{"compound": "ScAg2Ni2", "space_group": "P4/nmm", "method": "ML-DFT-r2SCAN", "imaginary relative permittivity (2nk) at 633 nm": 20}
{"compound": "GaCuBeBa", "space_group": "R3m", "method": "ML-DFT-r2SCAN", "imaginary relative permittivity (2nk) at 633 nm": 11}
{"compound": "Co₃Ga₇Zr₄Hf₄", "space_group": "Pmm2", "method": "ML-DFT-r2SCAN", "imaginary relative permittivity (2nk) at 633 nm": 23}
{"compound": "Pt₂Cr₂N", "space_group": "P6₃/mmc", "method": "ML-DFT-r2SCAN", "imaginary relative permittivity (2nk) at 633 nm": 25}
{"compound": "RhRu₂YB₂", "space_group": "Pmn2₁", "method": "ML-DFT-r2SCAN", "imaginary relative permittivity (2nk) at 633 nm": 16}
{"compound": "Au₃Cu₄Zr₂", "space_group": "C2/m", "method": "ML-DFT-r2SCAN", "imaginary relative permittivity (2nk) at 633 nm": 20}
{"compound": "Ta2Pt3Nb2", "space_group": "C2/m", "method": "ML-DFT-r2SCAN", "imaginary relative permittivity (2nk) at 633 nm": 28}
{"compound": "Sn₂Cu₈Fe₃Mg₇", "space_group": "P1̄", "method": "ML-DFT-r2SCAN", "imaginary relative permittivity (2nk) at 633 nm": 23}
{"compound": "Co₂HfGe₂", "space_group": "I4/mmm", "method": "ML-DFT-r2SCAN", "imaginary relative permittivity (2nk) at 633 nm": 15}
{"compound": "Ta4CP2", "space_group": "P-62m", "method": "ML-DFT-r2SCAN", "imaginary relative permittivity (2nk) at 633 nm": 26}
{"compound": "Li₆Sc₁₂As", "space_group": "Im3̄", "method": "ML-DFT-r2SCAN", "imaginary relative permittivity (2nk) at 633 nm": 15}
{"compound": "Sc₂N₃P", "space_group": "Fmmm", "method": "ML-DFT-r2SCAN", "imaginary relative permittivity (2nk) at 633 nm": 4}
{"compound": "U₂VGe₆Au₆", "space_group": "I4/mmm", "method": "ML-DFT-r2SCAN", "imaginary relative permittivity (2nk) at 633 nm": 25}
{"compound": "W₂O₈As", "space_group": "Amm2", "method": "ML-r²SCAN+U", "imaginary relative permittivity (2nk) at 633 nm": 1}
{"compound": "ZnLa₄", "space_group": "C2/m", "method": "ML-DFT-r2SCAN", "imaginary relative permittivity (2nk) at 633 nm": 25}
{"compound": "LaNi₄Nb", "space_group": "R3̄m", "method": "ML-DFT-r2SCAN", "imaginary relative permittivity (2nk) at 633 nm": 29}
{"compound": "Ni₄Zn₄Ti₄Pa₃Sr", "space_group": "F4̄3m", "method": "ML-DFT-r2SCAN", "imaginary relative permittivity (2nk) at 633 nm": 24}
{"compound": "RuSc₂Si₆", "space_group": "Pbam", "method": "ML-DFT-r2SCAN", "imaginary relative permittivity (2nk) at 633 nm": 22}
{"compound": "CaZrPd4Ga2", "space_group": "P-6m2", "method": "ML-DFT-r2SCAN", "imaginary relative permittivity (2nk) at 633 nm": 9}
{"compound": "Pt₂MgPd", "space_group": "P4/mmm", "method": "ML-DFT-r2SCAN", "imaginary relative permittivity (2nk) at 633 nm": 19}
{"compound": "ordered NbSe₁.₅S₀.₅", "space_group": "P3m1", "method": "ML-r²SCAN+rVV10", "imaginary relative permittivity (2nk) at 633 nm": 5}
{"compound": "SrScIr", "space_group": "Pnma", "method": "ML-DFT-r2SCAN", "imaginary relative permittivity (2nk) at 633 nm": 15}
{"compound": "Au₂Ga₄Zn₃MgCa", "space_group": "P3m1", "method": "ML-DFT-r2SCAN", "imaginary relative permittivity (2nk) at 633 nm": 24}
{"compound": "Pt₂Cu₂Hf", "space_group": "P3m1", "method": "ML-DFT-r2SCAN", "imaginary relative permittivity (2nk) at 633 nm": 18}
{"compound": "Sr₂Zn₄Ge₃Bi", "space_group": "P4̄m2", "method": "ML-DFT-r2SCAN", "imaginary relative permittivity (2nk) at 633 nm": 20}
{"compound": "Ga₂Ag₃Pd₃", "space_group": "P6̄2m", "method": "ML-DFT-r2SCAN", "imaginary relative permittivity (2nk) at 633 nm": 13}
{"compound": "SnNiSrAs", "space_group": "Cmcm", "method": "ML-DFT-r2SCAN", "imaginary relative permittivity (2nk) at 633 nm": 15}
{"compound": "Al₇Co₅Zn", "space_group": "Imm2", "method": "ML-DFT-r2SCAN", "imaginary relative permittivity (2nk) at 633 nm": 15}
{"compound": "ordered SrAl₁.₅Ga₀.₅", "space_group": "Cm", "method": "ML-DFT-r2SCAN", "imaginary relative permittivity (2nk) at 633 nm": 31}
{"compound": "PtNiCu₁₁V₃", "space_group": "C2/m", "method": "ML-DFT-r2SCAN", "imaginary relative permittivity (2nk) at 633 nm": 27}
{"compound": "ZnSn₅", "space_group": "C2/m", "method": "ML-DFT-r2SCAN", "imaginary relative permittivity (2nk) at 633 nm": 23}
{"compound": "InCo₂Mg₆", "space_group": "Immm", "method": "ML-DFT-r2SCAN", "imaginary relative permittivity (2nk) at 633 nm": 25}